Formula & Space group & Theory & Modulus of rigidity [GPa] \\
\hline
Ca2AlO3Cl & P4/nmm & ML-r2SCAN+U & 47.1 \\
ordered GeTe0.75Se0.25 & R3m & ML-r2SCAN+rVV10 & 26.4 \\
Cu4LaMg8 & I4/mmm & ML-DFT (r2SCAN) & 27.5 \\
Cl4F4Ti7V7Zn2 & I4/mmm & ML-DFT (r2SCAN) & 33.5 \\
Bi3Mo2Nb2O18SbW & P-1 & ML-r2SCAN+rVV10 & 67 \\
AgGeLa2Si2 & Fmmm & ML-DFT (r2SCAN) & 58 \\
Hf6Ir5Mo & Cmmm & ML-DFT (r2SCAN) & 77 \\
GaHfMoO6 & P4_2nm & ML-r2SCAN+U & 107 \\